Predictions of a model fitted to DFT for possibly hypothetical materials (not calculations).

| Compound | Symmetry | Case | Theory | Remark | Result |
|---|---|---|---|---|---|
| In (101) coating on LiCl (110) | - | - | ML-r2SCAN+rVV10 with HSE06 band edges | - | electron barrier 3.70 eV |
| InBa2SbP | P2_1/m, monoclinic | - | ML-DFT (PBEsol) | - | resistivity at 300 K 119 μΩ cm |
| VTe8Cl6 | P-1, triclinic | - | ML-r2SCAN+rVV10 | - | hole mass 3.3 m_e |
| WMgHoLiN4(010) slab | Pc, monoclinic | from the bulk band edges | ML-HSE06 hybrid DFT | 4f levels left out | ionization potential 5.29 eV |
| CsGeSe2 | C2/m, monoclinic | neutral Cs vacancy defect, Cs-rich | ML-r2SCAN meta-GGA | - | defect formation energy 3.90 eV |
| cubic Ta (111) on top of trigonal SnSe2 (0001) | - | - | ML-r2SCAN+rVV10 with HSE06 band edges | this method failed a lab check | electron barrier 0.22 eV |
| cubic Cu (100)/cubic LiCl (100) | - | - | ML-r2SCAN+rVV10 | this method failed a lab check | work of separation 0.44 J/m² |
| ML PtTe2/IrO2 (110) interface | - | - | ML-r2SCAN+rVV10 with HSE06 band edges | this method failed a lab check | electron barrier 0.81 eV |
| calcium iron tantalum oxide Ca2FeTaO6 | Fm-3m, cubic | (100) face, from the bulk band edges | ML-r2SCAN+U | - | ionization potential 4.98 eV |
| ordered MgSn0.5Ge0.5N2 | Pmn2_1, orthorhombic | Pt dopant on a Sn site | ML-HSE06 hybrid DFT | further charges may be stable | transition level above valence band (0/-1) 2.04 eV |
| zirconium carbide Zr2C | R-3m, rhombohedral | (0001) face | ML-r2SCAN+rVV10 | - | surface energy 1.78 J/m² |
| Mn | Fm-3m, cubic | dilute Y impurity | ML-r2SCAN meta-GGA | - | heat of solution from its element 1.27 eV |